| formula | space group | method | remark | result |
|---|---|---|---|---|
| melt-quenched amorphous SiSbSe (atomic ratio Si:Sb:Se = 7:22:71) | - | ML-r2SCAN+D3 | a learned potential made the glass | predicted gap without tail states 1.27 eV |
| ordered CdIn$_{0.5}$Ga$_{0.5}$AlS$_{4}$ | P-4 | ML-HSE06+D3 | - | formation energy -0.93 eV/atom |
| Mg$_{2}$AlSbO$_{6}$ | R-3 | ML-r2SCAN | - | formation energy -2.57 eV/atom |
| Ba$_{7}$Nb$_{4}$MoO$_{20}$ | P31c | ML-HSE06 | - | predicted band gap 4.19 eV |